Calculated results with some random noise added

With approximate HSE06, we obtain for the first-neighbour pair formed by substitutional As on the Si site and As substituting for Si in diamond cubic Si a pair binding energy at total charge 0 of 0.23 eV.
With approximate HSE06, we obtain for Be at a site normally held by Si and Sc on the Si sublattice side by side in 4H-SiC (remark: Be_Si–Sc_Si can rearrange into a lower defect) a binding energy (positive if they attract) (between neutral defects) of 0.98 eV.
Calculations on a complex of a Mg_Zn substitution and a S atom occupying an O site in B4 ZnO with approximate HSE06 yield a stabilization energy of the pair in Mg_Zn(0) + S_O(0) → Mg_Zn–S_O(0) of -0.96 eV.
With approximate HSE06, we obtain for an extra H atom between lattice sites and the As-on-Si substitution side by side in α-quartz SiO2 (remark: As_Si–H_i(+2) is lower with its parts further apart) a pair binding energy (As_Si(+1) + H_i(+1) → As_Si–H_i(+2)) of -1.9 eV.